Properties predicted by machine learning for real and hypothetical materials (not simulated directly).

ML-HSE06 + SOC predicts that the interface of InxAl1−xAs (x = 0.3125) with AlxGa1−xSb (x = 0.25), pseudomorphic on InP(110) (remark: this method failed a lab check) has a valence band discontinuity ΔEv (positive if higher in the first layer) of -1.10 eV.

ML-HSE06 + SOC predicts that Hg0.4375Mg0.5625Se/Hg0.0625Zn0.9375Se on In0.375Ga0.625As(001) (remark: this method failed a lab check) has a valence band discontinuity ΔEv (positive if higher in the first layer) of -0.17 eV.

ML-HSE06 + SOC gives the interface of Zn0.375Cd0.625S0.0625Se0.9375 with Al0.6875Ga0.3125As0.5Sb0.5, pseudomorphic on InP(001) (remark: this method failed a lab check) a valence band discontinuity ΔEv (positive if higher in the first layer) of -1.04 eV.

ML-HSE06 + SOC predicts that the interface of AlxGa1−xN (x = 0.5) with In0.125Al0.125Ga0.75N, pseudomorphic on AlN(0001) (remark: this method failed a lab check) has a valence band discontinuity ΔEv (positive if higher in the first layer) of -0.58 eV.

ML-HSE06 + SOC gives the interface of Cd0.8125Mg0.1875S0.9375Te0.0625 with InxAl1−xAs (x = 0.9375), pseudomorphic on InP(110) (remark: this method failed a lab check) a valence band discontinuity ΔEv (positive if higher in the first layer) of -1.37 eV.

ML-HSE06 + SOC gives AlAs0.5625Sb0.4375/In0.1875Al0.75Ga0.0625As on InP(001) (remark: this method failed a lab check) a valence band discontinuity ΔEv (positive if higher in the first layer) of 0.25 eV.

ML-HSE06 + SOC gives Si0.40625Ge0.59375/GaP0.3125Sb0.6875 on InAs(001) (remark: this method failed a lab check) a valence band discontinuity ΔEv (positive if higher in the first layer) of 0.10 eV.

ML-HSE06 + SOC gives In0.3125Al0.6875As0.3125P0.6875/Al0.3125Ga0.6875As on In0.5625Al0.4375P(001) (remark: this method failed a lab check) a valence band discontinuity ΔEv (positive if higher in the first layer) of -0.49 eV.

ML-HSE06 + SOC predicts that the interface of Al0.8125Ga0.1875As0.9375P0.0625 with InP, pseudomorphic on AlAs(110) (remark: this method failed a lab check) has a valence band discontinuity ΔEv (positive if higher in the first layer) of -0.23 eV.

ML-HSE06 + SOC gives In0.875Al0.125As/Cd0.5625Mg0.4375S0.0625Se0.9375 on GaSb(001) (remark: this method failed a lab check) a valence band discontinuity ΔEv (positive if higher in the first layer) of 1.12 eV.

ML-HSE06 + SOC gives the interface of InxGa1−xAs (x = 0.6875) with InxAl1−xAs (x = 0.25), pseudomorphic on InAs(001) (remark: this method failed a lab check) a valence band discontinuity ΔEv (positive if higher in the first layer) of 0.22 eV.

ML-HSE06 + SOC gives the interface of ZnS1−xTex (x = 0.8125) with InAs0.25P0.4375Sb0.3125, pseudomorphic on GaSb(001) (remark: this method failed a lab check) a valence band discontinuity ΔEv (positive if higher in the first layer) of -0.28 eV.

ML-HSE06 + SOC predicts that the interface of InxGa1−xP (x = 0.1875) with AlxGa1−xAs (x = 0.6875), pseudomorphic on GaP(001) (remark: this method failed a lab check) has a valence band discontinuity ΔEv (positive if higher in the first layer) of -0.21 eV.

ML-HSE06 + SOC predicts that the interface of Si0.25Ge0.65625Sn0.09375 with Si1−xGex (x = 0.34375), pseudomorphic on Si(001) (remark: this method failed a lab check) has a valence band discontinuity ΔEv (positive if higher in the first layer) of 0.66 eV.

ML-HSE06 + SOC gives the interface of InxAl1−xP (x = 0.375) with GaAs1−xPx (x = 0.875), pseudomorphic on ZnS0.9375Te0.0625(001) (remark: this method failed a lab check) a valence band discontinuity ΔEv (positive if higher in the first layer) of -0.30 eV.

ML-HSE06 + SOC gives the interface of InAs1−xPx (x = 0.125) with In0.1875Al0.75Ga0.0625As, pseudomorphic on GaAs0.25Sb0.75(001) (remark: this method failed a lab check) a valence band discontinuity ΔEv (positive if higher in the first layer) of 0.20 eV.

ML-HSE06 + SOC predicts that the interface of InxGa1−xSb (x = 0.0625) with InAs, pseudomorphic on InP(110) (remark: this method failed a lab check) has a valence band discontinuity ΔEv (positive if higher in the first layer) of 0.73 eV.

ML-HSE06 + SOC gives the interface of ZnTe with AlxGa1−xSb (x = 0.4375), pseudomorphic on GaSb(110) (remark: this method failed a lab check) a valence band discontinuity ΔEv (positive if higher in the first layer) of -0.65 eV.

ML-HSE06 + SOC predicts that AlN/In0.0625Al0.75Ga0.1875N on GaN(0001) (remark: this method failed a lab check) has a valence band discontinuity ΔEv (positive if higher in the first layer) of -0.08 eV.

ML-HSE06 + SOC predicts that In0.5Ga0.5As/MgSe0.875Te0.125 on InAs(110) (remark: this method failed a lab check) has a valence band discontinuity ΔEv (positive if higher in the first layer) of 1.48 eV.

ML-HSE06 + SOC gives AlAs0.0625P0.9375/In0.375Ga0.625As0.3125P0.6875 on ZnSe(001) (remark: this method failed a lab check) a valence band discontinuity ΔEv (positive if higher in the first layer) of -0.62 eV.

ML-HSE06 + SOC predicts that Hg0.5625Zn0.4375S/Al0.9375Ga0.0625P0.625Sb0.375 on Al0.75Ga0.25As(001) (remark: this method failed a lab check) has a valence band discontinuity ΔEv (positive if higher in the first layer) of -1.01 eV.

ML-HSE06 + SOC predicts that the interface of GaAs with InxGa1−xAs (x = 0.3125), pseudomorphic on InAs(001) (remark: this method failed a lab check) has a valence band discontinuity ΔEv (positive if higher in the first layer) of 0.09 eV.

ML-HSE06 + SOC predicts that the interface of In0.125Al0.75Ga0.125As with In0.625Al0.1875Ga0.1875P, pseudomorphic on GaAs(001) (remark: this method failed a lab check) has a valence band discontinuity ΔEv (positive if higher in the first layer) of 0.19 eV.